Si12H16Br2O2 (P-3) / ML-r²SCAN+rVV10 / electron effective mass: 1.16 mₑ
hexagonal Ho2CTe (P6_3/mmc), Te vacancy hopping, path: the easiest / ML-r²SCAN on a learned potential's paths / Em: 2.05 eV